Rb2PtH4 (P42/mnm, tetragonal); ML-DFT (r2SCAN); predicted E_gap: 3.63 eV
Er2Mn3Ru4B6 (R-3m, rhombohedral); ML-DFT (r2SCAN) (remark: 4f levels left out); predicted E_gap: 0.00 eV
P5GeS4 (I4/m, tetragonal); ML-r²SCAN+rVV10; predicted E_gap: 0.00 eV
K2NiMo2O8 (Fmmm, orthorhombic); ML-r²SCAN+U; predicted E_gap: 3.76 eV